Estimated by a model fitted to DFT

1. CdSb-type ZnAs(010)/orthorhombic AlGaN2(100) [wurtzite (11-20)] stack: ML-estimated r2SCAN+rVV10 ideal work of separation (W_sep) 1.15 J m-2
2. cubic Mo3Ge(110)/hexagonal CdSe(11-20) stack: ML-estimated r2SCAN+rVV10 (remark: this method failed a lab check: work of separation) ideal work of separation (W_sep) 2.25 J m-2
3. fcc Ag(111)/monoclinic SrAl4O7(001) stack: ML-estimated r2SCAN+rVV10 (remark: this method failed a lab check: work of separation) ideal work of separation (W_sep) 1.01 J m-2
4. rock-salt TbAs(100)/hexagonal PtSn(10-10) stack: ML-estimated r2SCAN+rVV10 ideal work of separation (W_sep) 1.16 J m-2
5. Pm-3n V3Si(110) on Pm-3m Ni3Si(110): ML-estimated r2SCAN+rVV10 ideal work of separation (W_sep) 6.16 J m-2
6. Pm-3m TiIr3(100) on F-43m CdTe(110): ML-estimated r2SCAN+rVV10 (remark: this method failed a lab check: work of separation) ideal work of separation (W_sep) 2.32 J m-2
7. tetragonal Sr4As2O(001)/orthorhombic ScAlN2(010) [wurtzite (10-10)] stack: ML-estimated r2SCAN+rVV10 ideal work of separation (W_sep) 1.87 J m-2
8. ferroelectric orthorhombic ZrO2(210)/rhombohedral CaCO3(10-11) stack: ML-estimated r2SCAN+rVV10 ideal work of separation (W_sep) 1.57 J m-2
9. hcp Lu(10-10)/tetragonal Sr2TiO4(001) stack: ML-estimated r2SCAN+rVV10 (remark: this method failed a lab check: work of separation) ideal work of separation (W_sep) 1.57 J m-2
10. P21/c NdS2(010) on F-43m TiPtGe(100): ML-estimated r2SCAN+rVV10 ideal work of separation (W_sep) 1.76 J m-2
11. P42/mnm MgTa2O6(100) on Pmn21 Te2SO7(010): ML-estimated r2SCAN+rVV10 ideal work of separation (W_sep) 0.46 J m-2
12. rhombohedral Sb2Te3(0001)/orthorhombic GeS(001) stack: ML-estimated r2SCAN+rVV10 ideal work of separation (W_sep) 0.23 J m-2